Estimated by a model fitted to DFT

## 4H-SiC, nearest-neighbor pair of a F atom at an interstitial site and a Mg atom occupying a Si site
ML-estimated HSE06 results
complex binding energy for total charge -3: -0.52 eV

## monoclinic HfO2, one In atom in place of a host Hf atom and the Hf vacancy side by side
ML-predicted HSE06 results
association energy for In_Hf(-1) + v_Hf(+1) → In_Hf–v_Hf(0): 0.62 eV